Estimated by a model fitted to DFT

β-Ga2O3, Hf_Ga–F_i center by ML-predicted HSE06 (remark: shallow levels aren't counted) -> (+1/0) thermodynamic transition level above the valence band edge 0.8 eV
monoclinic ZrO2, Nb_Zr–Re_Zr center by ML-predicted HSE06 -> binding energy of the complex for n-type limit, EF = Ec (> 0 is attractive) -0.17 eV
beta-Si3N4 (P63/m), Ca on Si's site next to S on N's site by estimated HSE06 -> binding energy of the complex for Ca_Si^{-1} + S_N^{+1} ⇌ (Ca_Si-S_N)^{0} (> 0 is attractive) 1.44 eV
monoclinic HfO2 (P21/c), Mo on Hf's site next to interstitial F by ML-estimated HSE06 (remark: shallow levels aren't counted) -> (+1/0) thermodynamic transition level above the valence band edge 2.79 eV
low quartz (SiO2), Lu_Si–O_i center by ML-estimated HSE06 (remark: shallow levels aren't counted) -> (0/-1) thermodynamic transition level above the valence band edge 2.82 eV
diamond-cubic C (Fd-3m), interstitial zinc diffusion, net charge 0 by ML-estimated HSE06 -> migration barrier 2.4 eV
CdTe, B_Cd–Mn_i center by estimated HSE06 (remark: shallow levels aren't counted) -> (+3/+2) thermodynamic transition level above the valence band edge 0.09 eV
ordered zinc-blende InGaAs2 (P-4m2), interstitial tin diffusion, net charge +4 by estimated r2SCAN -> migration barrier 1.56 eV
rutile SnO2 (P42/mnm), Cu_i–Li_i center by ML-HSE06 -> binding energy of the complex for Cu_i^{+1} + Li_i^{+1} + 2 e⁻ ⇌ (Cu_i-Li_i)^{0} (> 0 is attractive) -0.08 eV
C-type Sc2O3, Mg_Sc–Y_Sc center by surrogate HSE06 -> binding energy of the complex for Mg_Sc^{+1} + Y_Sc^{0} ⇌ (Mg_Sc-Y_Sc)^{+1} (> 0 is attractive) 0.33 eV
corundum Al2O3 (R-3c), interstitial nickel diffusion, singly positive by estimated r2SCAN -> migration barrier 2.09 eV
Si, interstitial boron diffusion, triply positive by surrogate r2SCAN -> migration barrier 0.5 eV
monoclinic InGaZnO4 (P2/m), Si_Ga–V_Zn center, long-range-ordered alloy by surrogate HSE06 -> binding energy of the complex for p-type limit, EF = Ev (> 0 is attractive) -0.04 eV
rhombohedral LaAlO3 (R-3c), Cl_O–Mn_Al center by ML-HSE06 (remark: shallow levels aren't counted) -> (0/-1) thermodynamic transition level above the valence band edge 4.52 eV
wurtzite BeO (P63mc), Sb on Be's site next to interstitial N by ML-predicted HSE06 (remark: shallow levels aren't counted) -> (+4/+3) thermodynamic transition level above the valence band edge 0.2 eV
monoclinic HfZrO4 (Pc), Lu_Hf–Mn_i center, long-range-ordered alloy by ML-predicted HSE06 (remark: shallow levels aren't counted) -> (+5/+4) thermodynamic transition level above the valence band edge 0.32 eV